Surrogate-model predictions

CdTe, Ti interstitial in the +4 charge state, zinc-blende by ML-estimated r2SCAN -> rate-limiting migration barrier 1.36 eV
La2O3 (P-3m1), Pd in interstitial configuration in charge state 0, hexagonal by ML-predicted r2SCAN -> migration barrier 0.76 eV